Estimated by a model fitted to DFT

Within surrogate r2SCAN+rVV10, SrBiO3(011) [P21/c] with an AlN(10-10) [P63mc] overlayer is found to have a work of separation W_sep of 2.37 J m⁻².

MgCl2(0001) [P-3m1] with a Co(111) [Fm-3m] overlayer was studied in surrogate r2SCAN+rVV10 (remark: this method failed a lab check: work of separation), where its work of separation W_sep equals 0.32 J m⁻².

HfIr3(100) [Pm-3m] with a NbAu2(10-10) [P6/mmm] overlayer was studied in surrogate r2SCAN+rVV10, where its work of separation W_sep equals 6.47 J m⁻².

I4/mmm ZrH2(101) on Fm-3m Ni(110) was studied in surrogate r2SCAN+rVV10, where its work of separation W_sep equals 3.36 J m⁻².

PbS(100) [Fm-3m] with a Mo3Ge(110) [Pm-3n] overlayer was studied in surrogate r2SCAN+rVV10 (remark: this method failed a lab check: work of separation), where its work of separation W_sep equals 2.54 J m⁻².

Within surrogate r2SCAN+rVV10, PdSe2(001) [Pbca] with an AlAs(110) [F-43m] overlayer is found to have a work of separation W_sep of 0.41 J m⁻².

Within surrogate r2SCAN+rVV10, I4/mmm In(001) on Fd-3m ScNi2(110) is found to have a work of separation W_sep of 2.91 J m⁻².

Ge2Sb2Te5(0001) [P-3m1] with a MgBr2(0001) [P-3m1] overlayer was studied in surrogate r2SCAN+rVV10, where its work of separation W_sep equals 0.21 J m⁻².